# Surrogate-model predictions for real and hypothetical materials

monoclinic BiAlSe (space group Pm, #6); ML-r2SCAN+rVV10 shifted to the HSE06 gap; predicted absorption edge offset above Eg: 0.454 eV
orthorhombic BePtBr₆ (space group C222₁, #20); ML-r2SCAN shifted to the HSE06 gap; predicted absorption edge offset above Eg: 0.114 eV
Sr2IrTaO6 (space group P63/mmc); ML-r2SCAN shifted to the HSE06 gap; predicted absorption edge offset above Eg: 0.181 eV
Ba3RaSr2Cr2O12 (space group R-3); ML-r2SCAN shifted to the HSE06 gap; predicted absorption edge offset above Eg: 0.095 eV
triclinic SrTl₂CrCl₆ (space group P1̄, #2); ML-r2SCAN+U+rVV10 shifted to the HSE06 gap; predicted absorption edge offset above Eg: 0.448 eV
monoclinic AgNpCl₆ (space group C2/m, #12); ML-r2SCAN+rVV10 shifted to the HSE06 gap; predicted absorption edge offset above Eg: 0.125 eV
Rb3Cu3P2 (space group R-3m); ML-r2SCAN+rVV10 shifted to the HSE06 gap; predicted absorption edge offset above Eg: 0.102 eV
monoclinic La₂WO₅(O₂) (space group P2₁, #4); ML-r2SCAN+rVV10 shifted to the HSE06 gap; predicted absorption edge offset above Eg: 0.105 eV